Learned estimates of DFT results for real and hypothetical materials

We ran ML-r2SCAN+rVV10 on Ti2VTe4 [C2/m] and found that its incompressibility is 56 GPa. When ReLa26N27 [Cm] is calculated with ML-r2SCAN+rVV10, the incompressibility is 121 GPa. We ran ML-r2SCAN meta-GGA on Ti3NbN4 [Cmmm] and found that its incompressibility is 305 GPa. We ran ML-r2SCAN+U on TiTeO4 [P-42_1m] and found that its incompressibility is 111 GPa. We ran ML-r2SCAN meta-GGA on CeTiNi2Ge3 [Cmmm] and found that its incompressibility is 125 GPa. When Ba5PdS4 [I4/mmm] is calculated with ML-r2SCAN+rVV10, the incompressibility is 44.0 GPa. We ran ML-DFT (PBEsol) on Zn6ReGe [Pm-3m] and found that its incompressibility is 122 GPa. We ran ML-r2SCAN meta-GGA on Ba2MgH6 [P-3m1] and found that its incompressibility is 39.7 GPa. When ScAgGeS4 [Imma] is calculated with ML-r2SCAN meta-GGA, the incompressibility is 74 GPa. We ran ML-r2SCAN meta-GGA on Cu2MoO4(PoO3) [P2_1] and found that its incompressibility is 56 GPa. We ran ML-r2SCAN+U on Zr3V4O16 [I-42d] and found that its incompressibility is 149 GPa. We ran ML-r2SCAN meta-GGA on Ca3MgAl2I2 [Cc] and found that its incompressibility is 29.7 GPa.